About these data: all values are estimated by a machine-learned model of the named method and are neither calculated nor measured. Some random noise has been added.

ML-estimated r2SCAN | the Ni interstitial at the junction of a-Ga0.9Al0.1O1.5 and Si(001) (remark: an idealized interface; a learned potential made the glass) | dopant segregation energy (best interface site relative to the semiconductor interior, negative if the interface is preferred) | -0.14 eV
We report the ML-estimated r2SCAN energy of segregation (dopant at the optimal interface site minus dopant in the semiconductor) for the La2Ni3/Si(110) interface with an extra B atom between lattice sites (remark: an idealized interface) as -3.5 eV.
For Ti(0001)/TiB(210) (FeB structure) with Mg at an areal density of 6.8 nm^-2 between film and substrate (remark: this method has passed no lab check, and failed one on pairs that react), the relaxed film-substrate work of separation at the ML-estimated r2SCAN+rVV10 level of theory is about 2.92 J/m2.
Based on ML-estimated HSE06, the cluster binding energy (isolated neutral vacancy and dopants minus the neutral cluster) for a complex of one vacancy and two Te and one In on adjoining lattice sites in diamond-cubic Ge (Fd-3m) is estimated at 5.82 eV.
If ML-estimated HSE06 is used for a nearest-neighbor Na_La–W_i pair in hexagonal La2O3 (P-3m1), the resulting binding energy (positive if they attract) (between neutral defects) is 5.6 eV.
The binding energy Eb (neutral pair from neutral constituents, > 0 is attractive) that ML-estimated HSE06 assigns to a vanadium interstitial paired with Pd substituting for Ce in ceria (cerium(IV) oxide) (Fm3̄m, #225) is 3.83 eV.
The ML-estimated r2SCAN value of the bulk-to-interface segregation energy for an interface between Ti2Cu3 and Si(001) containing an interstitial C atom (remark: an idealized interface) is -3.86 eV.
Note on a S_i-Hf_i pair in rutile stannic oxide: E_b (neutral defects, energy released on pairing) with ML-estimated HSE06 is 2.0 eV.
In the case of the Sc interstitial at the Si(111) face beneath a layer of CuGa2 (remark: an idealized interface), the dopant segregation energy from ML-estimated r2SCAN is -2.18 eV.
In the case of interstitial Co next to interstitial Mo in diamond cubic Si (Fd-3m), the binding energy of the complex for neutral pair from neutral constituents (positive = bound) from ML-estimated HSE06 is 1.3 eV.
Q: What is the ML-estimated r2SCAN+rVV10 interfacial work of separation for the Ir(001)/LiTaO3(10-10) (lithium niobate structure) interface with 5.0 B atoms per square nanometre (remark: this method failed a lab check: a work of adhesion's change between two substrates)? A: 1.4 J/m2.
Note that the ML-estimated r2SCAN relaxed work of separation (cost per unit area of detaching the film, with the impurity on the more favourable face) for the W(110)-on-B-terminated Mo2B(001) (CuAl2 structure) interface carrying S at 0.22 monolayer coverage (remark: not checked against measurements) is 1.8 J/m2.
In the ML-estimated HSE06 description of the C_{O}–H_{i} center in quartz-type germanium dioxide, the binding energy Eb for neutral pair from neutral constituents (positive if bound) is 3.73 eV.
The binding energy Eb for neutral defects (energy cost of separating the pair) obtained with ML-estimated HSE06 for the O interstitial complexed with the vanadium interstitial in 2H-WSe2 is 2.48 eV.
